Surrogate-model predictions

| crystal | functional | remark | result |
|---|---|---|---|
| film of orthorhombic CaSO4(100) on tetragonal SrAu2O4(100) | surrogate r2SCAN+rVV10 | - | work of separation per unit area 0.8 J/m² |
| film of tetragonal Ta3B2(100) on tetragonal TiH2(112) | surrogate r2SCAN+rVV10 | - | work of separation per unit area 3.28 J/m² |
| film of rhombohedral Ti5Al2C3(0001) on cubic BN(111)B | surrogate r2SCAN+rVV10 | this method failed a lab check: work of separation | work of separation per unit area 4.06 J/m² |
| Fm-3m TbAs(100) on Cmcm LaRh(111) | surrogate r2SCAN+rVV10 | - | work of separation per unit area 1.65 J/m² |
| film of orthorhombic PdGe(011) on orthorhombic V3B4(001) | surrogate r2SCAN+rVV10 | - | work of separation per unit area 2.96 J/m² |
| film of cubic NdMg2(110) on cubic Li(100) | surrogate r2SCAN+rVV10 | - | work of separation per unit area 1.29 J/m² |
| film of cubic Au(100) on orthorhombic Ba3P4(010) | surrogate r2SCAN+rVV10 | this method failed a lab check: work of separation | work of separation per unit area 1.35 J/m² |
| film of tetragonal BaTe2(101) on orthorhombic LaOS(110) | surrogate r2SCAN+rVV10 | - | work of separation per unit area 0.94 J/m² |
| Fm-3m ThN(111) on R32 Ni3S2(21-31) | surrogate r2SCAN+rVV10 | - | work of separation per unit area 3.38 J/m² |
| I41/amd YSi2(001) on Immm V3B4(001) | surrogate r2SCAN+rVV10 | - | work of separation per unit area 3.96 J/m² |
| film of hexagonal RhTe(10-10) on tetragonal NbBO4(100) | surrogate r2SCAN+rVV10 | this method failed a lab check: work of separation | work of separation per unit area 0.43 J/m² |
| CaTiO3(100)/Au(001) interface | surrogate r2SCAN+rVV10 | this method failed a lab check: a work of adhesion's change between two substrates | interface separation energy 0.77 J/m² |
| Im-3m Cr(110) on F-43m NbRuSb(110) | surrogate r2SCAN+rVV10 | this method failed a lab check: work of separation | work of separation per unit area 3.71 J/m² |
| film of cubic Ra(100) on hexagonal TaGe2(10-11) | surrogate r2SCAN+rVV10 | - | work of separation per unit area 1.81 J/m² |
| film of cubic InP(110) on tetragonal AgInS2(110) | surrogate r2SCAN+rVV10 | - | work of separation per unit area 1.38 J/m² |
| film of hexagonal NiAs(10-10) on monoclinic Mg3P2O8(011) | surrogate r2SCAN+rVV10 | this method failed a lab check: work of separation | work of separation per unit area 0.35 J/m² |
| Fm-3m Ag(111) on Pna21 LiB3O5(100) | surrogate r2SCAN+rVV10 | this method failed a lab check: work of separation | work of separation per unit area 0.51 J/m² |
| film of cubic ScS(100) on tetragonal MoO2(100) | surrogate r2SCAN+rVV10 | - | work of separation per unit area 1.88 J/m² |
| film of trigonal Ta2N(10-10) on orthorhombic Nb2C(100) | surrogate r2SCAN+rVV10 | - | work of separation per unit area 3.89 J/m² |
| film of cubic Pt(111) on cubic KF(100) | surrogate r2SCAN+rVV10 | this method failed a lab check: work of separation | work of separation per unit area 0.45 J/m² |
| Pb(001) on Hf-ended SrHfO3(101) (orthorhombic perovskite structure) | surrogate r2SCAN+rVV10 | this method failed a lab check: a work of adhesion's change between two substrates | interface separation energy 0.66 J/m² |
| film of cubic Pt(100) on hexagonal PdTe(10-11) | surrogate r2SCAN+rVV10 | - | work of separation per unit area 2.6 J/m² |
| film of W(100) (Im-3m) on rhombohedral RbLaS2(10-11) | surrogate r2SCAN+rVV10 | this method failed a lab check: work of separation | work of separation per unit area 1.28 J/m² |
| film of monoclinic ZrSe3(001) on rhombohedral NaLuS2(10-14) | surrogate r2SCAN+rVV10 | - | work of separation per unit area 0.42 J/m² |
| film of tetragonal NbAs(001) on cubic NbRh3(110) | surrogate r2SCAN+rVV10 | - | work of separation per unit area 4.75 J/m² |
| film of cubic Pb(111) on cubic CaS(100) | surrogate r2SCAN+rVV10 | this method failed a lab check: work of separation | work of separation per unit area 0.44 J/m² |
| film of hexagonal PtSb(10-10) on tetragonal PrOI(001) | surrogate r2SCAN+rVV10 | this method failed a lab check: work of separation | work of separation per unit area 0.24 J/m² |
| film of tetragonal In(101) on cubic RuGe(100) | surrogate r2SCAN+rVV10 | this method failed a lab check: work of separation | work of separation per unit area 2.12 J/m² |
| film of tetragonal TiAlN2(001) [rock salt (100)] on trigonal BaZnO2(01-12) | surrogate r2SCAN+rVV10 | this method failed a lab check: work of separation | work of separation per unit area 2.01 J/m² |
| film of rhombohedral RbPrSe2(10-14) on trigonal BaMg2Bi2(0001) | surrogate r2SCAN+rVV10 | - | work of separation per unit area 0.7 J/m² |
| film of cubic Rh2P(111) on cubic NdHg(110) | surrogate r2SCAN+rVV10 | - | work of separation per unit area 2.62 J/m² |
| film of cubic Ac(111) on cubic TiIr3(110) | surrogate r2SCAN+rVV10 | - | work of separation per unit area 4.13 J/m² |